Surrogate-model predictions

monoclinic HfO2, magnesium at a hafnium site beside substitutional boron on the hafnium sublattice / surrogate HSE06 / energy gain upon B_Hf(-1) + Mg_Hf(0) → B_Hf–Mg_Hf(-1) 1.28 eV